# Approximate values from a learned model for known or invented materials

cubic gallium nitride (100)/scheelite-type zirconium germanate (001) heterojunction by ML-r2SCAN+rVV10 with HSE06 band edges → VBM of the film relative to the substrate 2.04 eV
rock-salt sodium iodide (110)/silicon carbide (110) (F-43m) heterojunction by ML-r2SCAN+rVV10 with HSE06 band edges → VBM of the film relative to the substrate -0.89 eV
hexagonal zinc oxide (10-10)/orthorhombic scandium aluminate (001) heterojunction by ML-r2SCAN+rVV10 with HSE06 band edges → VBM of the film relative to the substrate 0.73 eV
tetragonal Hg2GeSe4 (001)/rhombohedral AgScO2 (01-12) heterojunction by ML-r2SCAN+rVV10 with HSE06 band edges → VBM of the film relative to the substrate 0.58 eV